Estimates, from a fitted model

compound | ML-estimated C_12 [GPa]
Pm₂S₃ (promethium sesquisulfide), 57
RhCu intermetallic, 180
Br₃Ca₅FO₁₂ (P6₃/m, #176), 28
Nb0.3W0.7, 180
cesium erbium oxide (CsErO₂) (R3̄m, #166), 59
Al0.792In0.008Co6.32W0.88, 170
Nb₀.₉₂Mo₀.₀₈ intermetallic, 130
O₀.₉₅Tl₀.₀₅, 12
lanthanum cerium germanide (La₀.₈Ce₀.₂Ge₃), 46
Ca₀.₀₈Sr₀.₉₂N₂O₆, 29
Sn₃W₅ intermetallic, 140
cesium silver fluoride (CsAg₃F₄), 35
sodium vanadium fluoride (Na₂VF₇), 15
Sr₃Zn₂Te₂Se₃, 29
GdMn₄Sn₈ intermetallic, 32
ZrPd₀.₈₄₆Ni₀.₀₉₄ intermetallic (Fm3̄m, #225), 110
calcium manganese cobalt oxide (CaMn₄Co₃O₁₂), 130
Al₀.₈Co₆.₁₉₃₆Pd₀.₁₂₆₄W₀.₈₈ intermetallic (Pm3̄m, #221), 170
ordered Cs₀.₅Li₀.₅Cl, 12
TiNiPt₃ intermetallic, 190
ordered Cs₀.₅Rb₀.₅Cl, 7.9
Ca₀.₃Er₀.₇ intermetallic, 22
zirconium silicide (Zr₃Si) (P6₃/mmc, #194), 80
Fe₀.₄₂Mn₀.₅₈ intermetallic, 80